Estimates from a network trained on simulations for known or invented materials (not first-principles results).

Within ML-HSE06 + SOC, the In0.1875Al0.8125P–AlAs heterointerface, coherently strained to (110)-oriented GaAs0.4375P0.5625 (remark: this method failed a lab check) is found to have a VBO (In0.1875Al0.8125P relative to AlAs) of -0.52 eV.

the InAs0.1875P0.8125–InAs0.5P0.5 heterointerface, coherently strained to (110)-oriented Ge was studied in ML-HSE06 + SOC (remark: this method failed a lab check), where its VBO (InAs0.1875P0.8125 relative to InAs0.5P0.5) equals -0.20 eV.

Hg0.6875Zn0.3125S/AlAs0.125P0.875 on GaAs(001) was studied in ML-HSE06 + SOC (remark: this method failed a lab check), where its VBO (Hg0.6875Zn0.3125S relative to AlAs0.125P0.875) equals -0.08 eV.

In0.375Ga0.625As/In0.1875Al0.8125As0.875Sb0.125 on Hg0.3125Mg0.6875Se(110) was studied in ML-HSE06 + SOC (remark: this method failed a lab check), where its VBO (In0.375Ga0.625As relative to In0.1875Al0.8125As0.875Sb0.125) equals 0.25 eV.

the Si0.53125Ge0.40625Sn0.0625–Si heterointerface, coherently strained to (001)-oriented Si0.25Ge0.75 was studied in ML-HSE06 + SOC (remark: this method failed a lab check), where its VBO (Si0.53125Ge0.40625Sn0.0625 relative to Si) equals 0.26 eV.

Within ML-HSE06 + SOC, In0.3125Ga0.6875P/GaAs0.625P0.375 on GaP(001) (remark: this method failed a lab check) is found to have a VBO (In0.3125Ga0.6875P relative to GaAs0.625P0.375) of -0.32 eV.

Within ML-HSE06 + SOC, the GaP0.375Sb0.625–In0.375Al0.625As heterointerface, coherently strained to (110)-oriented InAs (remark: this method failed a lab check) is found to have a VBO (GaP0.375Sb0.625 relative to In0.375Al0.625As) of 0.60 eV.

Within ML-HSE06 + SOC, the InAs0.875Sb0.125–Al0.9375Ga0.0625As0.25Sb0.75 heterointerface, coherently strained to (001)-oriented InP (remark: this method failed a lab check) is found to have a VBO (InAs0.875Sb0.125 relative to Al0.9375Ga0.0625As0.25Sb0.75) of 0.05 eV.

the Ge–Al0.5Ga0.5P heterointerface, coherently strained to (110)-oriented Ge was studied in ML-HSE06 + SOC (remark: this method failed a lab check), where its VBO (Ge relative to Al0.5Ga0.5P) equals 1.25 eV.

Within ML-HSE06 + SOC, the In0.25Ga0.75As–AlSb heterointerface, coherently strained to (001)-oriented GaP (remark: this method failed a lab check) is found to have a VBO (In0.25Ga0.75As relative to AlSb) of -0.60 eV.

In0.25Ga0.75As/Zn0.25Mg0.75S on GaAs(001) was studied in ML-HSE06 + SOC (remark: this method failed a lab check), where its VBO (In0.25Ga0.75As relative to Zn0.25Mg0.75S) equals 2.32 eV.

Al0.5625Ga0.4375Sb/In0.6875Al0.3125As on GaSb(001) was studied in ML-HSE06 + SOC (remark: this method failed a lab check), where its VBO (Al0.5625Ga0.4375Sb relative to In0.6875Al0.3125As) equals 0.42 eV.